Surrogate-model predictions

Formula	Space group	Case	Method	Migration barrier [eV]
orthorhombic disilicon dinitride oxide	-	iron interstitial migration, +1 charge state	ML-r²SCAN	0.47
monoclinic zirconium(IV) oxide	-	tungsten interstitial migration, +1 charge state	ML-predicted r²SCAN	3
zinc blende indium monophosphide	-	sulfur interstitial migration, +2 charge state	surrogate r²SCAN	1.21
Ge	Fd-3m	Sn migration by the interstitial mechanism, diamond-cubic, charge +1	surrogate r²SCAN	1.02
AlAs	F-43m	N migration by the interstitial mechanism, zinc-blende, charge -3	estimated HSE	1.59
WC-type tantalum(III) nitride	-	vacancy-assisted diffusion of substitutional bismuth on nitrogen sites	ML-predicted r²SCAN	5.36
rutile germanium(IV) oxide	-	phosphorus interstitial migration, -1 charge state	surrogate r²SCAN	1.6
diamond-cubic elemental silicon	-	aluminum interstitial migration, -1 charge state	ML-estimated HSE	1.05
cuprite red copper oxide	-	gold interstitial migration, -1 charge state	ML-predicted HSE	0.49
SiC	P63mc	W migration by the vacancy mechanism, 4H, on C's site, paired with a vacancy of C, charge -1	surrogate r²SCAN	4.09
YF3	Pnma	W migration by the interstitial mechanism, orthorhombic, charge +4	surrogate HSE	2.16
rutile titanium(IV) oxide	-	vacancy-assisted diffusion of substitutional arsenic on oxygen sites, +1 charge state	estimated r²SCAN	1.81
fluorite-type calcium difluoride	-	platinum interstitial migration, +2 charge state	estimated r²SCAN	2.31
bcc columbium	-	vacancy-assisted diffusion of substitutional palladium on niobium sites	estimated r²SCAN	1.21
InGaZnO4	P2/m	Ti migration by the interstitial mechanism, ordered crystalline, charge +3	surrogate r²SCAN	1.16
tetragonal tin(II) oxide	-	beryllium interstitial migration, +2 charge state	surrogate HSE	0.75